Surrogate-model predictions

- Pa-3 CuS2(100) on I4/mcm SrS2(112): surrogate r2SCAN+rVV10 (remark: this method failed a lab check: work of separation) work of separation (WoS) 0.6 J/m²
- R-3m CdCl2(0001) covered by P41212 TeO2(110): surrogate r2SCAN+rVV10 work of separation (WoS) 0.2 J/m²
- Fm-3m KBr(100) covered by Imma BaAg2(011): surrogate r2SCAN+rVV10 (remark: this method failed a lab check: work of separation) work of separation (WoS) 0.4 J/m²
- Pnma MoO3(100) covered by Pnma Ir3Si4(100): surrogate r2SCAN+rVV10 (remark: this method failed a lab check: work of separation) work of separation (WoS) 2 J/m²
- C2/m MnPS3(001) covered by P-3c1 Mg4Nb2O9(0001): surrogate r2SCAN+rVV10 work of separation (WoS) 0.4 J/m²
- I4/mcm Co2B(211) covered by P63/mmc Co(0001): surrogate r2SCAN+rVV10 work of separation (WoS) 4.6 J/m²
- Im-3m Fe(110) on Pnma HfSi(110): surrogate r2SCAN+rVV10 work of separation (WoS) 3.5 J/m²
- F-43m VFeSb(100) covered by Fm-3m Co2MnSi(110): surrogate r2SCAN+rVV10 (remark: this method failed a lab check: work of separation) work of separation (WoS) 3.1 J/m²
- Cmm2 V2MoO8(010) on P42/mnm RuIn3(101): surrogate r2SCAN+rVV10 work of separation (WoS) 1.6 J/m²
- Pnma YF3(101) covered by Fm-3m Cu(110): surrogate r2SCAN+rVV10 (remark: this method failed a lab check: work of separation) work of separation (WoS) 0.5 J/m²
- Fm-3m Ni(110) on Fm-3m AgBr(111): surrogate r2SCAN+rVV10 (remark: this method failed a lab check: work of separation) work of separation (WoS) 1.6 J/m²
- Pnma MoGe2(001) covered by Pnma NiGe(101): surrogate r2SCAN+rVV10 work of separation (WoS) 3.1 J/m²
- I4/mcm CoSn2(100) covered by P6322 Ni3N(10-11): surrogate r2SCAN+rVV10 work of separation (WoS) 3.1 J/m²
- P-3m1 CaMg2N2(10-11) covered by P4/nmm CaHI(001): surrogate r2SCAN+rVV10 work of separation (WoS) 0.3 J/m²
- C2/m CoGe(110) on P6/mmm ZrB2(10-11): surrogate r2SCAN+rVV10 work of separation (WoS) 3.7 J/m²
- P4/mmm MnPd(110) covered by R-3m HgIn(10-14): surrogate r2SCAN+rVV10 work of separation (WoS) 2.2 J/m²
- R-3m RbNdSe2(10-14) covered by I4/mcm Zr2Ni(211): surrogate r2SCAN+rVV10 (remark: this method failed a lab check: work of separation) work of separation (WoS) 1.5 J/m²
- P42/mnm RuO2(110) covered by P63/mmc ZrNi3(10-11): surrogate r2SCAN+rVV10 work of separation (WoS) 4.1 J/m²
- Pm-3m HoTl(110) covered by P6/mmm YB2(10-10): surrogate r2SCAN+rVV10 work of separation (WoS) 3.3 J/m²
- Fm-3m KBr(100) covered by Im-3m Ta(110): surrogate r2SCAN+rVV10 (remark: this method failed a lab check: work of separation) work of separation (WoS) 0.4 J/m²
- P-6m2 ZrTe(11-20) covered by Pnma IrGe(001): surrogate r2SCAN+rVV10 work of separation (WoS) 2.2 J/m²
- Ba(110) on LiCl(001) (rock salt structure): surrogate r2SCAN+rVV10 (remark: this method failed a lab check: a work of adhesion's change between two substrates) interfacial cleavage energy 0.4 J/m²
- Pnma SrH2(100) covered by Pm-3m ErMg(110): surrogate r2SCAN+rVV10 (remark: this method failed a lab check: work of separation) work of separation (WoS) 1.2 J/m²
- Pnma Sr3GeO(100) covered by P63/mmc InSe(0001): surrogate r2SCAN+rVV10 work of separation (WoS) 0.8 J/m²
- Im-3m Fe(100) covered by P63/mmc Zr(0001): surrogate r2SCAN+rVV10 work of separation (WoS) 4.8 J/m²
- Fm-3m NaCl(110) covered by P6/mmm LaCu2(10-11): surrogate r2SCAN+rVV10 (remark: this method failed a lab check: work of separation) work of separation (WoS) 0.6 J/m²
- P-3m1 SrMg2As2(0001) on R-3m LaCuO2(11-20): surrogate r2SCAN+rVV10 work of separation (WoS) 0.9 J/m²
- I4/mcm Fe2B(001) on Fd-3m Bi2Ir2O7(100): surrogate r2SCAN+rVV10 work of separation (WoS) 2.6 J/m²
- I4/mcm Ir3Si(001) covered by P63/mmc Os(0001): surrogate r2SCAN+rVV10 work of separation (WoS) 5.7 J/m²
- Fm-3m Ag(111) on I4/mcm TlInTe2(110): surrogate r2SCAN+rVV10 (remark: this method failed a lab check: work of separation) work of separation (WoS) 1 J/m²
- Fd-3m LiZn(111) on P-6m2 WC(10-11): surrogate r2SCAN+rVV10 work of separation (WoS) 2.7 J/m²
- Fd-3m ScNi2(110) covered by Fm-3m HoAs(100): surrogate r2SCAN+rVV10 work of separation (WoS) 2.4 J/m²